These calculated values have been blurred a little, so none is exact

Within approximate HSE, the O self-interstitial neighboring substitutional La on the Al site in alpha-Al2O3 (R-3c, No. 167) is found to have an Eb ((La_Al–O_i)²⁺ from La_Al⁺ + O_i⁺, > 0 is attractive) of 0.65 eV. Within approximate HSE, C on Ga's site next to S on N's site in wurtzite GaN (P63mc) is found to have an Eb (Fermi level at the valence band maximum, > 0 is attractive) of 0.34 eV.